CsLaP2S6 (R-3c) was studied in ML-DFT (r2SCAN), where its estimated band gap equals 3.13 eV.
Within ML-DFT (r2SCAN), ErFe3B2 (P6/mmm) (remark: 4f levels left out) is found to have an estimated band gap of 0.00 eV.
P4Mg3Ga (R-3m, No. 166) was studied in ML-DFT (r2SCAN), where its estimated band gap equals 0.00 eV.
ReNbBaO7 (P-1, No. 2) was studied in ML-DFT (r2SCAN), where its estimated band gap equals 3.55 eV.
Ba6Cu2Al (Immm) was studied in ML-DFT (r2SCAN), where its estimated band gap equals 0.00 eV.
Within ML-r2SCAN+rVV10, In3K7BBr4Cl9 (Pmc21, No. 26) is found to have an estimated band gap of 2.62 eV.
ZnSiBi2 (P4332, No. 212) was studied in ML-r2SCAN+rVV10, where its estimated band gap equals 0.00 eV.
Within ML-r2SCAN+rVV10, Rb3Li3SbH2I (Fm-3m) is found to have an estimated band gap of 2.24 eV.